Estimates, from a fitted model

compound | ML-estimated band-gap energy [eV]
Ho2Se5: 0.92
GaNaCs2Cl6: 5.31
Sr0.95Ba0.05O2: 4.38
AgSb0.02BiP1.98S6: 1.68
SnLaNaS4: 2.56
CuSi0.63Bi0.37Se2: 1.28
SrHf0.48Ti0.52O3: 3.45
Zn0.95Cd0.05S: 3.52